Machine-learning estimates for possibly hypothetical materials (not simulated directly):

With ML-r2SCAN+rVV10 with HSE06 band edges, we obtain for barium orthotitanate (001) [P2_1/c]/Ba3P2O8(0001) [R-3m] a VBO (Ba2TiO4 − Ba3P2O8) of 0.52 eV. Calculations on the (121) surface of MgIn2S4 (Imma) (from the bulk band edges) with ML-r2SCAN+rVV10 yield an IP of 6.53 eV. Calculations on NbMgAl (Imma) with ML-r2SCAN, from the Fermi surface yield a directionally averaged Drude plasma energy of 2.35 eV. With ML-HSE06, we obtain for RbIn2CuTeS6 (P2_1) a high-frequency relative permittivity of 5.64. With ML-r2SCAN+U and HSE06, we obtain for BaSr2Cu3O6 (P6/mmm) a static dielectric constant of 12.3. Calculations on KLa2Mg6In12Au3 (P4/mmm) with ML-r2SCAN (remark: without LO-TO splitting) yield a highest-frequency Γ mode without LO–TO splitting of 231 cm⁻¹. With ML-HSE06, we obtain for Sr2Zn2O2TeSe (P3m1) a high-frequency relative permittivity of 4.90. Calculations on Co-La metallic glass (23 at.% La, balance Co) with ML-r2SCAN (remark: a learned potential made the glass) yield a density ρ of 7.70 g/cm^3. With an ML model of a dielectric-dependent hybrid + spin-orbit coupling, we obtain for the Ca0.5Pb0.5SnO3/K0.5Ag0.5NbO3 heterojunction on a (001) BaSn0.25Ti0.75O3 substrate (remark: this method failed a lab check) a VBO (Ca0.5Pb0.5SnO3 − K0.5Ag0.5NbO3) of 0.30 eV. Calculations on S on the N site in C9H5N3 (P2_1/c) with ML-r2SCAN+rVV10 with HSE06 band edges (remark: further charges may be stable) yield a (1+/0) charge transition level above the VBM of 1.17 eV. With ML-r2SCAN+rVV10, we obtain for the ruthenium(0001)/Al-terminated Ti2AlN(0001) interface (remark: this method failed a lab check) a work of separation of 4.78 J/m². Calculations on a neutral Te vacancy in CoTeS (P213) (Te-rich) with ML-r2SCAN+rVV10 yield an E_form of 1.54 eV. With ML-r2SCAN+rVV10, we obtain for Os(0001) on NbSi2(11−21) (C40 structure) (remark: this method failed a lab check) a work of separation of 4.76 J/m². With ML-r2SCAN+rVV10, we obtain for Pr3OsBi5 (P6_3/mcm) an ωp of 3.16 eV. Calculations on a film of dicesium trisulfide (010) [Cmc2_1] on copper gallium sulfide (101) [I-42d], fit 2 with ML-r2SCAN+rVV10 (remark: this method failed a lab check) yield a work of separation of 0.54 J/m². With ML-r2SCAN+rVV10, we obtain for a film of lead titanate (110) [Pm-3m] on calcium sulfide (100) [Fm-3m] (remark: this method failed a lab check) a work of separation of 0.85 J/m². With ML-r2SCAN with HSE06 band edges, we obtain for an O vacancy defect in LiNO3 (R3c) (remark: further charges may be stable) a (1+/0) charge transition level above the VBM of 1.32 eV. With ML-r2SCAN, we obtain for Li2Ra3(SeO3)4 (P-1) a predicted band gap of 4.40 eV. Calculations on In(101) on BaO-ended BaTiO3(001) (cubic perovskite structure) with ML-r2SCAN+rVV10 with HSE06 band edges yield an electron injection barrier of 0.76 eV. Calculations on Li3Cr3Cl2O7F3 (P4mm) with ML-r2SCAN+rVV10 yield a bulk elastic modulus of 44.5 GPa. With ML-r2SCAN, we obtain for LiSmO2 (Pnma) a high-frequency relative permittivity of 3.79. With ML-r2SCAN, we obtain for amorphous Se52Ga48 oxynitride with 40% N (remark: a learned potential made the glass) a formation energy E_f of -1.37 eV/atom. Calculations on the gallium arsenide/In0.6875Al0.25Ga0.0625As heterojunction on a (110) GaAs substrate with ML-HSE06 + spin-orbit coupling (remark: this method failed a lab check) yield a VBO (GaAs − In0.6875Al0.25Ga0.0625As) of -0.18 eV. With ML-r2SCAN, we obtain for a CeY3N4(100) slab (Cmmm) an energy of hydrogen adsorption with the regularized-restored SCAN (r²SCAN) functional of -0.37 eV. With ML-HSE06 + spin-orbit coupling, we obtain for the In0.8125Ga0.1875As/In0.4375Ga0.5625P heterojunction on a (001) GaAs0.1875P0.8125 substrate (remark: this method failed a lab check) a VBO (In0.8125Ga0.1875As − In0.4375Ga0.5625P) of 0.81 eV. With ML-r2SCAN+rVV10 with HSE06 band edges, we obtain for palladium(111) [Fm-3m]/lanthanum copper oxyselenide (101) [P4/nmm], fit 2 (remark: this method failed a lab check) an electron injection barrier of 1.93 eV. Calculations on Mg2VSbO6 (R3) with ML-r2SCAN+U yield a formation energy per atom of -2.46 eV/atom. Calculations on a Ce3Si5(010) slab (Cmcm) with ML-r2SCAN yield a γ_surf of 0.99 J/m². With ML-r2SCAN, we obtain for a dilute Au solute in Ni (Fm-3m) a solution enthalpy referenced to the pure solute element of 0.87 eV. Calculations on Ni4TiW3O12 (Cm) with ML-r2SCAN yield a high-frequency dielectric constant ε∞ (r2SCAN) of 7.66. Calculations on a film of copper(II) sulfide (0001) [P6_3/mmc] on zirconium nitride (100) [Fm-3m] with ML-r2SCAN+rVV10 (remark: this method failed a lab check) yield a work of separation of 2.24 J/m². With ML-r2SCAN+rVV10, we obtain for a film of platinum monogermanide (011) [Pnma] on nickel germanide (101) [Pnma] (remark: this method failed a lab check) a work of separation of 2.40 J/m².